Machine-learning estimates, not calculations

According to surrogate HSE06 hybrid DFT, the Al–Be complex (AlZn–BeIn) in ZnGaInO4 (space group P2/m) (an ordered alloy) (remark: shallow levels aren't counted) has a transition level below conduction band (+1/0) of 2.51 eV.